# ML estimates for real and hypothetical materials (not first-principles results)

With ML-r2SCAN, we obtain for orthorhombic Ta2Tm2MgO9 (Cmc21) a largest harvesting figure of 5.89 GPa.

With ML-r2SCAN, we obtain for tetragonal ZnBeSi2As4 (I-4) a largest harvesting figure of 0.24 GPa.

Calculations on Sr4SbPO (I4mm) with ML-r2SCAN yield a largest harvesting figure of 0.43 GPa.

With ML-r²SCAN+rVV10 and r²SCAN, we obtain for orthorhombic AlGaLi2Se4 (Amm2) a largest harvesting figure of 0.52 GPa.

With ML-r²SCAN+rVV10 and r²SCAN, we obtain for tetragonal GaScMgS4 (I-4) a largest harvesting figure of 1.19 GPa.

With ML-r²SCAN+U and HSE06, we obtain for tetragonal Mn2Ca3SrO8 (P4mm) a largest harvesting figure of 0.36 GPa.

With ML-r²SCAN+U and HSE06, we obtain for monoclinic Cr3NbTiUO12 (C2) a largest harvesting figure of 3.26 GPa.

With ML-r2SCAN, we obtain for cubic SnCoV (F-43m) a largest harvesting figure of 28.36 GPa.